{"compound": "TmSnGe (131)", "space_group": "Cmcm", "method": "ML-r2SCAN", "workfunction [eV]": 3.94}
{"compound": "Cu16InGa15Te16S16", "space_group": "P1", "method": "ML-r2SCAN", "remark": "without LO-TO splitting", "top zone-centre optical mode [cm⁻¹]": 326}
{"compound": "amorphous Si59La23B15Zr3 oxide", "method": "ML-r²SCAN with HSE06's shift", "remark": "a learned potential made the glass; this method failed a lab check", "estimated optical band gap (Tauc) [eV]": 6.37}
{"compound": "Ca3PtAl3Ge2", "space_group": "P-62m", "method": "ML-r2SCAN", "estimated band gap [eV]": 0.00}
{"compound": "Li6B7C5", "space_group": "Immm", "method": "ML-r2SCAN", "Drude plasma energy ħΩ_p [eV]": 3.59}
{"compound": "YRh2Ge2 (101)", "space_group": "I4/mmm", "method": "ML-r2SCAN", "surface formation energy [J/m²]": 1.66}
{"compound": "K10Sr2Tl2SnS13", "space_group": "C2/m", "method": "ML-r²SCAN+rVV10", "hole eff. mass [m₀]": 6.2}
{"compound": "YCuMgTe3", "space_group": "P2_1/m", "method": "ML-r²SCAN+rVV10", "electron effective mass [m₀]": 0.41}
{"compound": "ZnO (10-10) covered by ScIn3", "method": "ML-r²SCAN with HSE06 band edges", "remark": "this method failed a lab check", "n-SBH [eV]": -0.35}
{"compound": "La2CoCuGe4", "space_group": "Amm2", "method": "ML-r2SCAN", "Drude plasma energy ħΩ_p [eV]": 2.64}
{"compound": "Ni2GaNbO6", "space_group": "P2_1/c", "method": "ML-r²SCANh", "static relative permittivity": 24.2}
{"compound": "Zn2SeO3", "space_group": "Pma2", "method": "ML-r2SCAN", "estimated band gap [eV]": 2.82}
{"compound": "LaS on 3C-SiC(001)", "method": "ML-r²SCAN with HSE06 band edges", "remark": "this method failed a lab check", "n-SBH [eV]": 0.67}
{"compound": "amorphous W71Si26Hf3 oxide", "method": "ML-r²SCAN+rVV10", "remark": "a learned potential made the glass", "per-atom formation energy [eV per atom]": -2.41}
{"compound": "amorphous C53H11Mg24N12 at 2.730 g/cm³", "method": "ML-r²SCAN+rVV10", "remark": "a learned potential made the glass", "Young's modulus E [GPa]": 262}
{"compound": "Sr5Si6O18", "space_group": "C2/m", "method": "ML-r2SCAN", "bulk modulus [GPa]": 77}
{"compound": "interface of InP0.75As0.25 with In0.5Al0.375Ga0.125As on a (001) InP substrate", "method": "ML-HSE06 + SOC", "remark": "this method failed a lab check", "conduction band offset (In0.5Al0.375Ga0.125As relative to InAs0.25P0.75) [eV]": 0.19}
{"compound": "(NH4)2CO3·H2O", "space_group": "Pnma", "method": "ML-r²SCAN+rVV10", "estimated band gap [eV]": 5.04}
{"compound": "MnP", "space_group": "C2/m", "method": "ML-HSE06", "estimated band gap [eV]": 0.00}
{"compound": "Nd3Cr2Co2", "space_group": "Pbcm", "method": "ML-r2SCAN", "Drude plasma energy ħΩ_p [eV]": 1.41}
{"compound": "BaIn7", "space_group": "P4/m", "method": "ML-r2SCAN", "Drude plasma energy ħΩ_p [eV]": 4.63}
{"compound": "C18H12N6O4Zn", "space_group": "C2", "method": "ML-r2SCAN", "hole eff. mass [m₀]": 11.5}
{"compound": "Fr2NaBiBr6", "space_group": "P2_1/c", "method": "ML-r²SCAN+rVV10", "formation enthalpy [eV per atom]": -1.55}
{"compound": "Ta in Ni at 550 K", "method": "ML-r2SCAN", "free energy of grain boundary segregation [eV]": -0.51}